Calculated results with some random noise added

compound  space group  system  method  remark  result
monoclinic HfO2  P21/c  Ti on Hf's site next to a vacancy of Hf  approximate HSE  Ti_Hf–v_Hf(-4) may not be converged; some electrons of Ti_Hf–v_Hf(-5) may be the host's own; Ti_Hf–v_Hf(-5) may not be converged; Ti_Hf–v_Hf can rearrange into a lower defect  (−4/−5) CTL above the VBM 4.58 eV
AlN  -  pair made of a nitrogen vacancy and a lithium substitutional on aluminum  approximate HSE  -  (+2/+1) CTL above the VBM -0.17 eV
α-Al$_2$O$_3$  R$\bar{3}$c, No. 167  pair made of an oxygen vacancy and a carbon substitutional on aluminum  approximate HSE  C_Al–v_O(-1) can rearrange into a lower defect; C_Al–v_O(-2) can rearrange into a lower defect; C_Al–v_O can rearrange into a lower defect  (−1/−2) CTL above the VBM 6.58 eV
4H-SiC  P6$_3$mc, No. 186  pair made of oxygen in an interstitial position and the carbon self-interstitial  approximate HSE  -  (+2/+1) CTL above the VBM 1.69 eV